Machine-learning estimates, not calculations

According to surrogate DFT-HSE06, the F–Nb complex (F<sub>i</sub>–Nb<sub>Hf</sub>) in m-HfO<sub>2</sub> has a complex binding energy for E<sub>F</sub> = E<sub>v</sub> + E<sub>g</sub>/2 (energy cost of separating the pair) of 0.35 eV.
At the ML-estimated DFT-HSE06 level, the K–As complex (K<sub>i</sub>–As<sub>C</sub>) in 4H-SiC shows a complex binding energy for (As<sub>C</sub>-K<sub>i</sub>)<sup>0</sup> formed from As<sub>C</sub><sup>+1</sup> + K<sub>i</sub><sup>+1</sup> + 2 e⁻ (energy cost of separating the pair) of -0.03 eV.